Formula	Space group	System	Method	Enthalpy of solution from the pure element [eV]
hafnium metal	P6₃/mmc	Mo as a dilute alloying solute	ML-r2SCAN	1.16